Predictions of a model fitted to DFT for known or invented materials (not first-principles results):

| Formula | Theory | Remark | Result |
|---|---|---|---|
| Si0.0625Ge0.9375/Al0.6875Ga0.3125As0.6875Sb0.3125 heterostructure, coherently strained to (001)-oriented GaAs | ML-HSE06 + spin-orbit coupling | this method failed a lab check | valence band lineup (Si0.0625Ge0.9375 measured from Al0.6875Ga0.3125As0.6875Sb0.3125) 0.44 eV |
| In0.625Al0.25Ga0.125P/In0.6875Al0.3125P heterostructure, coherently strained to (001)-oriented Zn0.5Mg0.5Se | ML-HSE06 + spin-orbit coupling | this method failed a lab check | valence band lineup (In0.625Al0.25Ga0.125P measured from In0.6875Al0.3125P) 0.04 eV |
| InP/AlAs0.25Sb0.75 heterostructure, coherently strained to (001)-oriented InAs | ML-HSE06 + spin-orbit coupling | this method failed a lab check | valence band lineup (InP measured from AlAs0.25Sb0.75) -0.37 eV |
| Si0.96875Ge0.03125/AlAs0.125P0.875 heterostructure, coherently strained to (001)-oriented GaAs | ML-HSE06 + spin-orbit coupling | this method failed a lab check | valence band lineup (Si0.96875Ge0.03125 measured from AlAs0.125P0.875) 0.70 eV |
| In0.75Al0.25P0.8125Sb0.1875/In0.625Al0.375As0.9375P0.0625 on InP(001) | ML-HSE06 + spin-orbit coupling | this method failed a lab check | valence band lineup (In0.75Al0.25P0.8125Sb0.1875 measured from In0.625Al0.375As0.9375P0.0625) 0.04 eV |
| Al0.75Ga0.25As0.875Sb0.125/GaAs heterostructure, coherently strained to (001)-oriented GaAs | ML-HSE06 + spin-orbit coupling | this method failed a lab check | valence band lineup (Al0.75Ga0.25As0.875Sb0.125 measured from GaAs) -0.17 eV |
| ZnTe/MgSe0.4375Te0.5625 heterostructure, coherently strained to (001)-oriented CdSe0.5Te0.5 | ML-HSE06 + spin-orbit coupling | this method failed a lab check | valence band lineup (ZnTe measured from MgSe0.4375Te0.5625) 1.00 eV |
| In0.5Al0.0625Ga0.4375As/ZnSe heterostructure, coherently strained to (001)-oriented InP | ML-HSE06 + spin-orbit coupling | this method failed a lab check | valence band lineup (In0.5Al0.0625Ga0.4375As measured from ZnSe) 0.69 eV |
| In0.3125Al0.5625Ga0.125N/Al0.4375Ga0.5625N on GaN(0001) | ML-HSE06 + spin-orbit coupling | this method failed a lab check | valence band lineup (In0.3125Al0.5625Ga0.125N measured from Al0.4375Ga0.5625N) 0.34 eV |
| InAs0.1875P0.8125/In0.0625Ga0.9375As on InP(001) | ML-HSE06 + spin-orbit coupling | this method failed a lab check | valence band lineup (InAs0.1875P0.8125 measured from In0.0625Ga0.9375As) -0.46 eV |
| InAs0.75Sb0.25/In0.5Ga0.5Sb heterostructure, coherently strained to (001)-oriented GaSb | ML-HSE06 + spin-orbit coupling | this method failed a lab check | valence band lineup (InAs0.75Sb0.25 measured from In0.5Ga0.5Sb) -0.47 eV |
| Ge/Zn0.25Cd0.3125Mg0.4375S0.75Se0.25 on GaAs(110) | ML-HSE06 + spin-orbit coupling | this method failed a lab check | valence band lineup (Ge measured from Zn0.25Cd0.3125Mg0.4375S0.75Se0.25) 2.27 eV |